Output of a DFT surrogate

scandium thorium selenide (Sc2ThSe5) (#62) by ML-r2SCAN+rVV10 => splitting between the lowest and second-lowest conduction bands 0.07 eV
barium calcium arsenide (Ba2CaAs2) (#72) by ML-r2SCAN+rVV10 => splitting between the lowest and second-lowest conduction bands 0.36 eV
SrMgSbBr (#166) by ML-r2SCAN+rVV10 => splitting between the lowest and second-lowest conduction bands 0.41 eV
magnesium orthovanadate (#14) by ML-r2SCAN meta-GGA => splitting between the lowest and second-lowest conduction bands 0.01 eV
Cs2TiS2Se (#2) by ML-r2SCAN+rVV10 => splitting between the lowest and second-lowest conduction bands 0.26 eV
C16H14Br2O3 (#4) by ML-r2SCAN+rVV10 => splitting between the lowest and second-lowest conduction bands 0.00 eV
Cs3AlTe3 (P21/c) by ML-r2SCAN+rVV10 => splitting between the lowest and second-lowest conduction bands 0.03 eV
Mg2AuInSe4 (Cmcm) by ML-r2SCAN+rVV10 => splitting between the lowest and second-lowest conduction bands 0.40 eV
CsB2Pb2S6 (#8) by ML-r2SCAN+rVV10 => splitting between the lowest and second-lowest conduction bands 0.96 eV
ordered K2Ba0.5Ca0.5ZrTe4 (#10) by ML-r2SCAN+rVV10 => splitting between the lowest and second-lowest conduction bands 0.07 eV
C22H16P6O10Cu (#2) by ML-r2SCAN+rVV10 => splitting between the lowest and second-lowest conduction bands 0.74 eV
Na2MgCeF8 (I-4m2) by ML-r2SCAN meta-GGA => splitting between the lowest and second-lowest conduction bands 0.04 eV
ordered Cs2Ni3Se3.5S0.5 (#12) by ML-r2SCAN meta-GGA => splitting between the lowest and second-lowest conduction bands 0.15 eV
KBaBO3 (P213) by ML-r2SCAN meta-GGA => splitting between the lowest and second-lowest conduction bands 0.90 eV
Ba2Sr3CdTe6 (C2/m) by ML-r2SCAN+rVV10 => splitting between the lowest and second-lowest conduction bands 0.62 eV
intermetallic Fr2K2HgBi2 (#166) by ML-r2SCAN+rVV10 => splitting between the lowest and second-lowest conduction bands 1.52 eV
Ba2MoO3F4 (#9) by ML-r2SCAN meta-GGA => splitting between the lowest and second-lowest conduction bands 0.08 eV
rubidium cadmium chloride (Rb3CdCl5) (#140) by ML-r2SCAN+rVV10 => splitting between the lowest and second-lowest conduction bands 1.01 eV
BeCN2 (#127) by ML-r2SCAN meta-GGA => splitting between the lowest and second-lowest conduction bands 0.43 eV
AgCs3S2 (C2/m) by ML-r2SCAN+rVV10 => splitting between the lowest and second-lowest conduction bands 0.61 eV
calcium hafnium fluoride (CaHfF6) (#166) by ML-r2SCAN meta-GGA => splitting between the lowest and second-lowest conduction bands 0.26 eV
Sr4PtGe3O12 (#2) by ML-r2SCAN meta-GGA => splitting between the lowest and second-lowest conduction bands 0.55 eV
ordered Rb0.5Cs2.5As (#156) by ML-r2SCAN+rVV10 => splitting between the lowest and second-lowest conduction bands 1.39 eV
Cd2HgTe2Mo2Se5 (#2) by ML-r2SCAN+rVV10 => splitting between the lowest and second-lowest conduction bands 0.26 eV